Estimates, from a fitted model

Summary
VBaO3F
ML-estimated bulk modulus K: 52 GPa

Inset: EuO6; ML-estimated incompressibility = 27.9 GPa.

So the ML-estimated incompressibility of ZrSiTe4 is 25.5 GPa.

Chapter 3 focuses on LaWO4, with an ML-estimated bulk modulus B of 148 GPa.